According to ML-DFT (r2SCAN), Ba6Sr2Al12P3Pd13Pt12 (P-6) has a daylight through a 10 nm film of 32 %.
According to ML-DFT (r2SCAN), LaYPd2 (P4/mmm) has a daylight through a 10 nm film of 32 %.
According to ML-DFT (r2SCAN), Zr3Am2Te (Cmcm) has a daylight through a 10 nm film of 23 %.
At the ML-DFT (r2SCAN) level, Sb3Au2Sn4 (C2/m) shows a daylight through a 10 nm film of 14 %.
At the ML-DFT (r2SCAN) level, PtCu2Zn5 (I4/mmm) shows a daylight through a 10 nm film of 35 %.
At the ML-DFT (r2SCAN) level, Sr2LaTh8Ti4Ga16Au8 (I4/mmm) shows a daylight through a 10 nm film of 22 %.
At the ML-DFT (r2SCAN) level, RhCu6Au2 (Amm2) shows a daylight through a 10 nm film of 23 %.
According to ML-DFT (r2SCAN), Au2ZnGa2 (P63/mmc) has a daylight through a 10 nm film of 20 %.
At the ML-DFT (r2SCAN) level, CaMgPt2Ga (I-4m2) shows a daylight through a 10 nm film of 37 %.
At the ML-DFT (r2SCAN) level, Co3InGa2 (P6/mmm) shows a daylight through a 10 nm film of 29 %.
According to ML-DFT (r2SCAN), Pd3Bi (Pmmn) has a daylight through a 10 nm film of 24 %.
According to ML-r²SCAN+rVV10, Sr6CrTe2Pd2 (I-42m) has a daylight through a 10 nm film of 55 %.